These calculated values have been blurred a little, so none is exact

## wurtzite AlN (space group P63mc), B on Al's site next to C on N's site
approximate HSE06 results
remark: B_Al–C_N(+5) has rearranged away from the named sites; B_Al–C_N(+5) may not be converged; C_N(+4) may not be converged
binding energy (positive if they attract) (B_Al(+1) + C_N(+4) → B_Al–C_N(+5)): 3.09 eV

## monoclinic HfO₂, defect pair of a H interstitial defect and W incorporated on the Hf sublattice
approximate HSE06 results
binding energy (positive if they attract) (W_Hf(+1) + H_i(+1) → W_Hf–H_i(+2)): 0.2 eV

## monoclinic ZrO₂ (space group P2₁/c, monoclinic), defect pair of Si incorporated on the Zr sublattice and Sc incorporated on the Zr sublattice
approximate HSE06 results
remark: some electrons of Sc_Zr–Si_Zr(-3) may be the host's own; some electrons of Si_Zr(-2) may be the host's own
binding energy (positive if they attract) (Sc_Zr(-1) + Si_Zr(-2) → Sc_Zr–Si_Zr(-3)): -0.33 eV

## zinc-blende GaAs (space group F4̄3m, cubic), defect pair of S incorporated on the As sublattice and S incorporated on the As sublattice
approximate HSE06 results
remark: the host may rearrange around S_As–S_As(0)
binding energy (positive if they attract) (Fermi level at the conduction band's bottom): 0.16 eV

## 4H-SiC (space group P63mc), Ga on Si's site next to P on Si's site
approximate HSE06 results
binding energy (positive if they attract) (between neutral defects): 3.59 eV

## diamond cubic Si (space group Fd3̄m, cubic), defect pair of P at a substitutional site and C at a substitutional site
approximate HSE06 results
binding energy (positive if they attract) (C_Si(0) + P_Si(+1) + e⁻ → C_Si–P_Si(0)): -0.29 eV

## InGaZnO4 (space group P2/m), F on O's site next to Si on Ga's site, an ordered alloy
approximate HSE06 results
binding energy (positive if they attract) (Fermi level at mid-gap): -0.4 eV

## 2H-WSe₂, defect pair of Mo incorporated on the W sublattice and Cl incorporated on the Se sublattice
approximate HSE06 results
binding energy (positive if they attract) (Fermi level at mid-gap): 0.41 eV

## ordered Hf₀.₅Zr₀.₅O₂ (space group Pc, monoclinic), defect pair of Sc incorporated on the Hf sublattice and Ga incorporated on the Hf sublattice, long-range-ordered alloy
approximate HSE06 results
remark: the host may rearrange around Ga_Hf–Sc_Hf(+1); a lower state of Ga_Hf–Sc_Hf(+1) may be missing; the host may rearrange around Ga_Hf(+1)
binding energy (positive if they attract) (Ga_Hf(+1) + Sc_Hf(0) → Ga_Hf–Sc_Hf(+1)): 0.98 eV

## hexagonal GaN, defect pair of Si incorporated on the Ga sublattice and O incorporated on the N sublattice
approximate HSE06 results
binding energy (positive if they attract) (Fermi level at the conduction band's bottom): -0.55 eV

## theta-Al₂O₃ (space group C2/m, monoclinic), defect pair of N incorporated on the O sublattice and F incorporated on the O sublattice
approximate HSE06 results
binding energy (positive if they attract) (Fermi level at the valence band's top): -1.65 eV

## cubic diamond (C), defect pair of a C self-interstitial and S at a substitutional site
approximate HSE06 results
remark: the host may rearrange around S_C–C_i(0)
binding energy (positive if they attract) (between neutral defects): 6.28 eV

## alpha-quartz SiO₂ (space group P3₂21, trigonal), defect pair of Sn incorporated on the Si sublattice and Al incorporated on the Si sublattice
approximate HSE06 results
binding energy (positive if they attract) (Al_Si(-1) + Sn_Si(0) → Al_Si–Sn_Si(-1)): -0.26 eV

## zircon (ZrSiO₄), defect pair of N incorporated on the O sublattice and F incorporated on the O sublattice
approximate HSE06 results
binding energy (positive if they attract) (F_O(+1) + N_O(0) → F_O–N_O(+1)): 0.5 eV

## bixbyite In₂O₃, defect pair of Mg incorporated on the In sublattice and Al incorporated on the In sublattice
approximate HSE06 results
binding energy (positive if they attract) (Fermi level at the conduction band's bottom): -0.21 eV

## 2H-WS₂ (space group P6₃/mmc, hexagonal), defect pair of a H interstitial defect and C incorporated on the S sublattice
approximate HSE06 results
binding energy (positive if they attract) (Fermi level at the conduction band's bottom): 3.52 eV

## monoclinic Ga₂O₃, defect pair of a missing O atom and Si incorporated on the Ga sublattice
approximate HSE06 results
remark: Si_Ga–v_O(+3) has rearranged away from the named sites
binding energy (positive if they attract) (Si_Ga(+1) + v_O(+2) → Si_Ga–v_O(+3)): -0.68 eV

## 3C-GaP, defect pair of a H interstitial defect and a missing P atom
approximate HSE06 results
remark: v_P–H_i(-2) can rearrange into a lower defect; v_P–H_i can rearrange into a lower defect; v_P can rearrange into a lower defect
binding energy (positive if they attract) (v_P(-1) + H_i(-1) → v_P–H_i(-2)): 1.34 eV

## α-SnO (space group P4/nmm), In on Sn's site next to Y on Sn's site
approximate HSE06 results
binding energy (positive if they attract) (In_Sn(-1) + Y_Sn(+1) → In_Sn–Y_Sn(0)): 0.47 eV

## MgO (space group Fm-3m), F on O's site next to F on O's site
approximate HSE06 results
binding energy (positive if they attract) (between neutral defects): 0.31 eV

## h-BN (space group P63/mmc), C on N's site next to interstitial H
approximate HSE06 results
remark: C_N–H_i(-2) is lower with its parts further apart
binding energy (positive if they attract) (C_N(-1) + H_i(-1) → C_N–H_i(-2)): -0.6 eV

## zinc-blende SiGe (space group F-43m), B on Si's site next to a vacancy of Ge, an ordered alloy
approximate HSE06 results
remark: B_Si–v_Ge(0) can rearrange into a lower defect; B_Si(-1) can rearrange into a lower defect; v_Ge(0) can rearrange into a lower defect
binding energy (positive if they attract) (Fermi level at the valence band's top): 0.44 eV

## α-Ge, defect pair of S at a substitutional site and As at a substitutional site
approximate HSE06 results
binding energy (positive if they attract) (As_Ge(+1) + S_Ge(0) → As_Ge–S_Ge(+1)): 1.18 eV